Task: estimate the ML-r2SCAN result for LuTe in Fm-3m.
Answer: energy of formation -1.22 eV/atom

Task: estimate the ML model of the study of a defect (r²SCAN, against HSE06's band edges) result for a zinc atom occupying a gallium lattice site in ordered Ga0.75Al0.25N in Pm (remark: further charges may be stable).
Answer: defect's formation energy in mid-gap, under the growth that favours it 1.34 eV

Task: estimate the ML-r2SCAN result for the GeSi6C7(11-20) surface in P63.
Answer: surface energy 2.82 J/m2

Q: What does ML-r²SCAN with HSE06 band edges give for a silver atom occupying an yttrium lattice site in Y3BiO3 in C2/m (in the growth that favours it most) (remark: further charges may be stable)?
A: The formation energy with Fermi level in mid gap is 0.69 eV.

Q: What does ML-r2SCAN give for a single Mg ↔ Ir site swap in LaIrMg in P-62m (charge: 0)?
A: The energy to exchange two nearby atoms is 1.56 eV.

Q: What does ML-HSE06 give for Cs2InBS4 in P2/m?
A: The electronic permittivity is 4.14.

Q: What does ML-r2SCAN give for the BaCu4As3(102) surface in P4/mmm?
A: The work function is 4.01 eV.

Task: estimate the ML-r²SCAN+rVV10 result for amorphous V55Sr26Ge19 oxide (remark: a learned potential made the glass).
Answer: Young's modulus 57 GPa

Task: estimate the ML-r²SCAN+rVV10 result for MgAlAsSe in R3m.
Answer: shear modulus 28.1 GPa

Q: What does ML-r²SCAN+rVV10 with HSE06 band edges give for Pm-3m Ti3AlN(110) on F-43m BeS(110) (remark: this method failed a lab check)?
A: The electron barrier is 1.18 eV.

Q: What does ML-r2SCAN give for CaCu5Zn2O12 in P21/m?
A: The energy of formation is -0.97 eV/atom.

Task: estimate the ML-r2SCAN result for NaCdBiTeS6 in P21.
Answer: shear modulus 13.9 GPa

Task: estimate the ML-r²SCAN+rVV10 with HSE06 band edges result for TiN(001) in contact with GaPO4(01−12).
Answer: electron barrier 1.82 eV

Q: What does ML-r²SCAN+U give for TlHgCl3 in P63/mmc?
A: The hole mass is 1.77 m_e.

Task: estimate the ML-HSE06 result for Sr2AuUO6 in P21/c.
Answer: predicted band gap 2.42 eV

Task: estimate the ML-r2SCAN result for Y2NbN3 in Immm.
Answer: energy of formation -1.67 eV/atom